According to ML-DFT-r2SCAN, AuPdSb (C2/m, monoclinic) has an Im ε_inter at ħω = 1 eV of 46.3.